Surrogate-model predictions for known or invented materials (not calculations):

Calculations on amorphous ZrO2 on AlGaAs2 with ML-r2SCAN with hybrid band edges (remark: a learned potential made the glass; this method failed a lab check) yield a CBO (barrier for electrons) of 0.75 eV.

Calculations on a-Al$_{0.6}$Pr$_{0.4}$O$_{1.5}$ in contact with 4H-SiC with ML-r2SCAN with hybrid band edges (remark: a learned potential made the glass; this method failed a lab check; 4f levels left out) yield a CBO (barrier for electrons) of 0.82 eV.

Calculations on a-Pr$_{0.8}$Hf$_{0.2}$O$_{0.64}$N$_{0.64}$ in contact with GaN with ML-r2SCAN with hybrid band edges (remark: a learned potential made the glass; this method failed a lab check; 4f levels left out) yield a CBO (barrier for electrons) of 0.44 eV.

With ML-r2SCAN with hybrid band edges, we obtain for a-Tb$_{0.7}$Zn$_{0.3}$O$_{1.35}$ in contact with 4H-SiC (remark: a learned potential made the glass; this method failed a lab check; 4f levels left out) a CBO (barrier for electrons) of -0.60 eV.